Estimates from a network trained on simulations for possibly hypothetical materials (not calculations)

1. Bi4IrO9 (Pbcn, orthorhombic), point defect v_O: ML-r2SCAN with HSE06 band edges (remark: further charges may be stable) transition level above valence band (+1/0) 1.14 eV
2. BiLaSe3 (R3c): ML-r2SCAN+rVV10 hole mass 0.83 m_e
3. ScMgIr4 (F-43m), (100) surface: an ML model of the study of adsorption in HSE06+D4 (starting from r2SCAN's structures) adsorption energy of CO by HSE06+D4 -2.78 eV
4. GaGeP (P3m1): ML-r2SCANh electronic permittivity 11.0